{"compound": "orthorhombic CsK2PtO2", "space_group": "Pnnm", "method": "ML-hybrid DFT (HSE06)", "estimated band gap Eg [eV]": 1.64}
{"compound": "triclinic B12H14N2OS", "space_group": "P-1", "method": "ML-hybrid DFT (HSE06)", "estimated band gap Eg [eV]": 4.58}
{"compound": "tetragonal Tl2AsSe", "space_group": "P4/mmm", "method": "ML-hybrid DFT (HSE06)", "estimated band gap Eg [eV]": 0.00}
{"compound": "K2Pb2Te3", "space_group": "Pnma", "method": "ML-hybrid DFT (HSE06)", "estimated band gap Eg [eV]": 1.51}
{"compound": "tetragonal Zn3MnSe4", "space_group": "I-42m", "method": "ML-hybrid DFT (HSE06)", "estimated band gap Eg [eV]": 2.50}
{"compound": "tetragonal CaIn2SnN4", "space_group": "I-42m", "method": "ML-hybrid DFT (HSE06)", "estimated band gap Eg [eV]": 1.42}
{"compound": "hexagonal Bi2SbTe7As6", "space_group": "P63/mmc", "method": "ML-hybrid DFT (HSE06)", "estimated band gap Eg [eV]": 0.00}
{"compound": "triclinic C14H18BrNO3S", "space_group": "P-1", "method": "ML-hybrid DFT (HSE06)", "estimated band gap Eg [eV]": 4.76}
{"compound": "orthorhombic K6Tl3Ag5HgIBr15", "space_group": "Cmcm", "method": "ML-hybrid DFT (HSE06)", "estimated band gap Eg [eV]": 2.38}
{"compound": "Y2Zr2CoGe", "space_group": "P4/mcc", "method": "ML-hybrid DFT (HSE06)", "estimated band gap Eg [eV]": 0.00}
{"compound": "monoclinic BaTi3NbN8", "space_group": "Cm", "method": "ML-hybrid DFT (HSE06)", "estimated band gap Eg [eV]": 0.32}
{"compound": "GaCrTaO6", "space_group": "P42nm", "method": "ML-hybrid DFT (HSE06)", "estimated band gap Eg [eV]": 1.86}
{"compound": "orthorhombic BaGe4O9", "space_group": "Pca21", "method": "ML-GW (G0W0 from HSE06)", "estimated band gap Eg [eV]": 6.55}
{"compound": "tetragonal Os4Al4Ge3", "space_group": "P-4c2", "method": "ML-G0W0 with spin-orbit coupling", "estimated band gap Eg [eV]": 0.94}
{"compound": "monoclinic LiTlHgTe2", "space_group": "C2/m", "method": "ML-hybrid DFT (HSE06)", "estimated band gap Eg [eV]": 1.04}
{"compound": "monoclinic Mn3Nb3AlInO16", "space_group": "Cm", "method": "ML-hybrid DFT (HSE06)", "estimated band gap Eg [eV]": 2.48}